Properties predicted by machine learning for real and hypothetical materials (not first-principles results).

ML-r2SCAN+rVV10 run on amorphous Co47Si43K10 oxide (remark: a learned potential made the glass) finished: dens. = 3.28 g/cm^3
ML-r2SCAN+rVV10 run on non-crystalline BiAlGeOx (Bi:Al:Ge = 74:17:9) (remark: a learned potential made the glass) finished: dens. = 7.53 g/cm^3
ML-r2SCAN+rVV10 run on non-crystalline Si-Al-O-N (cation ratio Si:Al = 54:46, N/(N+O) = 0.76) (remark: a learned potential made the glass) finished: dens. = 3.05 g/cm^3
ML-r2SCAN+rVV10 run on amorphous Si7Zr4Se55Te34 (remark: a learned potential made the glass) finished: dens. = 4.72 g/cm^3
ML-r2SCAN+rVV10 run on non-crystalline Sr-O-N (N/(N+O) = 0.3) (remark: a learned potential made the glass) finished: dens. = 4.13 g/cm^3
ML-r2SCAN+rVV10 run on non-crystalline TaBOx (Ta:B = 90:10) (remark: a learned potential made the glass) finished: dens. = 7.08 g/cm^3
ML-r2SCAN+rVV10 run on amorphous La59Ni22Mg19 oxide (remark: a learned potential made the glass) finished: dens. = 5.82 g/cm^3
ML-r2SCAN+rVV10 run on non-crystalline BaSiAlOx (Ba:Si:Al = 83:10:7) (remark: a learned potential made the glass) finished: dens. = 5.28 g/cm^3
ML-DFT-r2SCAN run on non-crystalline W–B–N (51 at.% W, 40 at.% B and 9 at.% N) (remark: a learned potential made the glass) finished: dens. = 14.58 g/cm^3
ML-r2SCAN+rVV10 run on non-crystalline Sb–Te–Se (21 at.% Sb, 45 at.% Te and 34 at.% Se) (remark: a learned potential made the glass) finished: dens. = 5.49 g/cm^3
ML-r2SCAN+rVV10 run on non-crystalline Si-Ca-O-N (cation ratio Si:Ca = 87:13, N/(N+O) = 0.41) (remark: a learned potential made the glass) finished: dens. = 2.71 g/cm^3
ML-r2SCAN+rVV10 run on non-crystalline SnZnAlOx (Sn:Zn:Al = 48:30:22) (remark: a learned potential made the glass) finished: dens. = 5.75 g/cm^3
ML-DFT-r2SCAN run on amorphous Mo39Hf42Co19 (remark: a learned potential made the glass) finished: dens. = 12.13 g/cm^3
ML-r2SCAN+rVV10 run on non-crystalline PAlInOx (P:Al:In = 36:36:28) (remark: a learned potential made the glass) finished: dens. = 3.87 g/cm^3
ML-r2SCAN+rVV10 run on non-crystalline TiTeNbOx (Ti:Te:Nb = 43:31:26) (remark: a learned potential made the glass) finished: dens. = 4.61 g/cm^3
ML-r2SCAN+rVV10 run on non-crystalline Te–S (36 at.% Te and 64 at.% S) (remark: a learned potential made the glass) finished: dens. = 3.71 g/cm^3
ML-r2SCAN+rVV10 run on non-crystalline GaHfAlOx (Ga:Hf:Al = 52:29:19) (remark: a learned potential made the glass) finished: dens. = 6.28 g/cm^3
ML-r2SCAN+rVV10 run on non-crystalline AlHfSiOx (Al:Hf:Si = 85:11:4) (remark: a learned potential made the glass) finished: dens. = 4.06 g/cm^3
ML-r2SCAN+rVV10 run on amorphous Al98Zr2 oxide (remark: a learned potential made the glass) finished: dens. = 3.24 g/cm^3
ML-r2SCAN+rVV10 run on amorphous As13S87 (remark: a learned potential made the glass) finished: dens. = 2.30 g/cm^3
ML-r2SCAN+rVV10 run on non-crystalline SiMgLiOx (Si:Mg:Li = 55:30:15) (remark: a learned potential made the glass) finished: dens. = 2.54 g/cm^3
ML-r2SCAN+rVV10 run on non-crystalline Ga–Mo–As–Te (12 at.% Ga, 8 at.% Mo, 31 at.% As and 49 at.% Te) (remark: a learned potential made the glass) finished: dens. = 5.35 g/cm^3
ML-DFT-r2SCAN run on amorphous Al56B24Cu20 (remark: a learned potential made the glass) finished: dens. = 4.14 g/cm^3
ML-r2SCAN+rVV10 run on amorphous Ga58In26Al12Sn4 oxide (remark: a learned potential made the glass) finished: dens. = 5.56 g/cm^3